Estimated by a model fitted to DFT

zinc-blende ZnTe, F_i defect with the F_Te substitutional defect as its nearest neighbour | ML-predicted HSE06 (remark: shallow levels aren't counted) | transition level above valence band (0/-2): 2 eV
wurtzite AlN, Li at a site normally held by Al next to a single C atom replacing Al | ML-predicted HSE06 (remark: shallow levels aren't counted) | (+1/0) level measured from the valence band maximum: 0.91 eV
β-Ga2O3, substitutional W on the Ga site as a nearest neighbour of Ti at a site normally held by Ga | ML-estimated HSE06 (remark: shallow levels aren't counted) | ε(+2/+1) referenced to the valence band edge: 3.17 eV
rutile SnO2, substitutional C on the O site paired with Si substituting for Sn at nearest-neighbour distance | ML-estimated HSE06 (remark: shallow levels aren't counted) | ε(+4/+2) referenced to the valence band edge: 1.67 eV
sinoite (Si2N2O), complex of substitutional O on the N sublattice and a S_N substitution | surrogate HSE06 (remark: shallow levels aren't counted) | transition level above valence band (0/-2): 5.39 eV
3C-SiC, O_C-Cr_i complex | surrogate HSE06 (remark: shallow levels aren't counted) | position of the +2/+1 level above the VBM: 1.56 eV
α-GaN, S_N-V_Ga complex | ML-estimated HSE06 (remark: shallow levels aren't counted) | ε(+1/0) referenced to the valence band edge: 1.01 eV
bixbyite In2O3, vanadium at an interstitial site complexed with substitutional Cl on the O site | surrogate HSE06 hybrid DFT (remark: shallow levels aren't counted) | charge-state transition level (+4/+3) referenced to the VBM: 1.69 eV